formula  space group  theory  remark  glass limit of κ_lat [W/mK]
lithium superoxide  P21/c, #14  ML-DFT-r2SCAN  -  1.33
Ge1 Pt1 Sr2  Amm2, #38  ML-DFT-r2SCAN  probably metallic, and in good metals electrons carry most of the heat  0.390